| Formula | Space group | Functional | Result |
|---|---|---|---|
| Ru host with Nb solute at T = 500 K | - | ML-r2SCAN | free energy of segregation to grain boundaries -0.33 eV |
| NaTi7V7O24(SO4) | P1 | ML-HSE06 | estimated band gap 2.07 eV |